Q: What does ML-DFT-r2SCAN give for Y7PaZn60CuNi7 [R-3m, #166]?
A: The percentage of solar radiation absorbed by an opaque slab is 34.4 %.

Task: estimate the ML-DFT-r2SCAN result for Sr4ZnGa2 [R-3m, #166].
Answer: percentage of solar radiation absorbed by an opaque slab 45.4 %